Output of a DFT surrogate for real and hypothetical materials

ML-r2SCAN run on K3Y3PaS8(02-21) slab [R-3m, No. 166] finished: IP = 2.84 eV
ML-r2SCAN+rVV10 run on FrLi2F3 [Cmcm, No. 63] (remark: without LO-TO splitting) finished: highest phonon wavenumber at q = 0 (without LO–TO splitting) = 565 cm-1
ML-r2SCAN run on La4Mn17Cu17 [P-1, No. 2] finished: Drude plasma frequency = 1.67 eV
ML-r2SCAN+rVV10 run on hexagonal LaSeF (10-10)/tetragonal Si3Ge (112) [diamond structure (110)] junction (remark: this method failed a lab check) finished: ideal work of separation (W_sep) = 0.84 J m-2
ML-HSE06 with spin–orbit coupling run on SiGe (21.875% Ge)/SiGe (37.5% Ge) heterostructure, coherently strained to (001)-oriented Si0.5Ge0.5 (remark: this method failed a lab check) finished: band offset CBM(Si0.625Ge0.375) − CBM(Si0.78125Ge0.21875) = 0.15 eV
ML-r2SCAN+rVV10 with HSE06 band edges run on monolayer Sb2Te3 contacted by Re (10-10) (remark: this method failed a lab check) finished: n-type barrier height = -0.10 eV
ML-HSE06 run on amorphous Si15As7Te62Se16 (remark: a learned potential made the glass) finished: predicted Eg excluding tail states = 1.55 eV
ML-r2SCAN run on Li17Hf9N17 [R3m, No. 160], neutral vacant nitrogen site (VN), under nitrogen-rich conditions finished: energy of formation = 4.39 eV